{"formula": "Sc4Ba7Ge6", "sg": "No. 229", "case": "neutral Va(Ba) defect, Ba-rich regime", "xc": "ML-r2SCAN", "defect formation energy [eV]": 0.68}